Surrogate-model predictions

Q: What does ML-estimated r2SCAN+rVV10 give for Pa-3 PdAs2(100) on I41md NbAs(001)?
A: The work of separation is 3.26 J/m².

Task: estimate the ML-estimated r2SCAN+rVV10 result for CuSe₂ (001) [Pnnm] grown on ScVO₄ (100) [I4₁/amd] (remark: this method failed a lab check: work of separation).
Answer: work of separation 0.62 J/m²

Q: What does ML-estimated r2SCAN+rVV10 give for Fddd TiSi2(010) on P4/mmm FePt(100)?
A: The work of separation is 4 J/m².

Task: estimate the ML-estimated r2SCAN+rVV10 result for BaO-terminated BaTiO₃ (001) with a Cu (001) overlayer (remark: this method failed a lab check: a work of adhesion's change between two substrates).
Answer: work of separation 0.68 J/m²

Q: What does ML-estimated r2SCAN+rVV10 give for P-6m2 LiPd(10-10) on C2/c LuNbO4(110) (remark: this method failed a lab check: work of separation)?
A: The work of separation is 1.42 J/m².

Q: What does ML-estimated r2SCAN+rVV10 give for Mg₂Ge (111) [Fm3̄m] grown on SnO (001) [P4/nmm]?
A: The work of separation is 0.49 J/m².

Task: estimate the ML-estimated r2SCAN+rVV10 result for WB₂ (0001) [P6₃/mmc] grown on RuB₂ (110) [Pmmn].
Answer: work of separation 5.85 J/m²

Q: What does ML-estimated r2SCAN+rVV10 give for Zr (0001) [P6₃/mmc] grown on InP (111)A [F4̄3m] (remark: this method failed a lab check: work of separation)?
A: The work of separation is 2.98 J/m².